Neither calculated nor measured, every value below is a machine-learned model's estimate of what the named method would find. Some random noise has been added.

The energy of segregation (dopant at the optimal interface site minus dopant in the semiconductor) that ML-estimated r2SCAN assigns to a single Ga atom replacing Si at the interface that Si(110) forms with Hf5Ge3 (remark: an idealized interface) is -0.7 eV.
What does ML-estimated r2SCAN give for the interfacial segregation energy of C at an interstitial site at the interface of Si(111) with an overlayer of Cr3Ga (remark: an idealized interface)? about -2.11 eV.
The ML-estimated r2SCAN result for the interface segregation energy (lowest-energy interface site minus semiconductor bulk site) of Mo3Ga on Si(001) with the Mn interstitial at the interface (remark: an idealized interface) is -2.7 eV.
Based on ML-estimated r2SCAN, the segregation energy per dopant atom for interstitial Pd located at the Ge(111)/TaSi2 boundary (remark: an idealized interface) is estimated at about -2.0 eV.
System: the Na_i defect placed at the Ni3Ge-on-Si(111) interface (remark: an idealized interface); functional: ML-estimated r2SCAN; segregation energy (final minus initial energy as the dopant leaves the semiconductor interior for the best interface site): -1.37 eV.
Applied to Fe at an interstitial site at the interface between amorphous Mg0.8Al0.2O1.1 and Si(001) (remark: an idealized interface; a learned potential made the glass), ML-estimated r2SCAN gives the best-site segregation energy (interface minus semiconductor interior) as -0.21 eV.
Next is a single Pd interstitial at the interface that Si(111) forms with YGa (remark: an idealized interface), where ML-estimated r2SCAN puts the energy of segregation (dopant at the optimal interface site minus dopant in the semiconductor) at about -3.7 eV.
At the ML-estimated r2SCAN level, the segregation energy (best interface site versus semiconductor bulk, negative values favour pile-up) for Al occupying one Si site at the buried interface of WSi2-covered Si(001) (remark: an idealized interface) is -1.42 eV.
The ML-estimated r2SCAN number for the segregation energy per dopant atom of the Nb5Si3/SiGe(001) interface with the Sc interstitial (remark: an idealized interface) is -3.3 eV.
Here the interface segregation energy for the Yb/Ge(111) interface with Zn at an interstitial site (remark: an idealized interface) is given by ML-estimated r2SCAN as -2.82 eV.
The ML-estimated r2SCAN value of the segregation energy (energy change on moving the dopant from inside the semiconductor to its most stable interface site) for the Al interstitial at the plane of contact between HfGe2 and Si(001) (remark: an idealized interface) is -1.75 eV.
Our ML-estimated r2SCAN estimate of the interface segregation energy (referenced to the dopant inside the semiconductor, negative if the best interface site attracts it) for the W_i defect at the plane of contact between Y3Si5 (AlB2 type with ordered vacancies) and Ge(111) (remark: an idealized interface) is -1.8 eV.
At the ML-estimated r2SCAN level, the interface segregation energy (referenced to the dopant inside the semiconductor, negative if the best interface site attracts it) for the Ni/Si(001) interface with the C interstitial (remark: an idealized interface) is -2.51 eV.
For the bulk-to-interface transfer energy (dopant energy at the best interface site minus that in the semiconductor) of an interface between Sc3Si5 and Si(001) containing the Ta interstitial (remark: an idealized interface), ML-estimated r2SCAN yields about -2.0 eV.
For a system consisting of one H atom in an interstitial position located at the SiGe(001)/Cr3Ge (A15) boundary (remark: an idealized interface), the ML-estimated r2SCAN segregation energy per dopant atom is -1.51 eV.
Property: bulk-to-interface segregation energy; system: the Ti interstitial placed at the PdSi-on-Ge(001) interface (remark: an idealized interface); ML-estimated r2SCAN value: -2.79 eV.
We consider Bi on a host lattice site located at the Si(001)/amorphous Zr0.7La0.3O1.85 boundary (remark: an idealized interface; a learned potential made the glass), for which the ML-estimated r2SCAN bulk-to-interface segregation energy is -0.19 eV.
In the ML-estimated r2SCAN description of an interface between CaAg (relaxed from COD 1509163) and Ge(001) containing an interstitial Au atom (remark: an idealized interface), the segregation energy (negative when the best interface site is more stable than a site inside the semiconductor) is about -3.8 eV.
